Estimated by a model fitted to DFT

Fd-3m ZrMo2(100) on P213 RhSi(100) by estimated r²SCAN+rVV10 → ideal work of separation 3.9 J m⁻²
ScGe$_{2}$(021) (Cmcm) grown on NbN(100) (Fm$\bar{3}$m) by estimated r²SCAN+rVV10 → ideal work of separation 1.67 J m⁻²
BiTi$_{8}$O$_{7}$(010) (Cmmm) grown on Mo(100) (Im$\bar{3}$m) by estimated r²SCAN+rVV10 → ideal work of separation 3.76 J m⁻²
Ti$_{5}$Se$_{4}$(110) (I4/m) grown on MgBe$_{2}$N$_{2}$(10$\bar{1}$1) (P$\bar{3}$m1) by estimated r²SCAN+rVV10 (remark: this method failed a lab check: work of separation) → ideal work of separation 0.49 J m⁻²